Output of a DFT surrogate for real and hypothetical materials (not simulated directly).

[ML-r2SCAN] Mg15Al6Ag10Sn5 [Immm, No. 71]: reflectivity at 450 nm = 73.2 %
[ML-r2SCAN] Sc2N2Te [C2/c, No. 15]: characteristic Debye temperature Θ = 459 K
[ML-r2SCAN] V5Mg6Rh [Immm]: ε″ (interband, 2 eV) = 22.6
[ML-HSE06] CsHoCdTe3 [Cmcm, No. 63], In on the Cd site (remark: further charges may be stable; 4f levels left out): donor level (+/0) below Ec = 0.70 eV
[ML-r2SCAN] La7Mn14ZnFe8Co4 [P4/nmm]: worst-axis resistivity scaling figure of merit ρ0 × λ = 73 ×10⁻¹⁶ Ω m²
[ML-r2SCAN+rVV10 shifted to the HSE06 gap] Rb2YKCl6 [R-3, No. 148]: estimated offset of the absorption onset above the band gap = 0.076 eV
[ML-r2SCAN] Ti4BiSn [I4mm, No. 107]: ε″ (interband, 1.25 eV) = 28.6
[ML-r2SCAN] Ca7Mg21Al2Cu2O32 [P-1, No. 2]: energy spacing of the two uppermost valence bands = 0.119 eV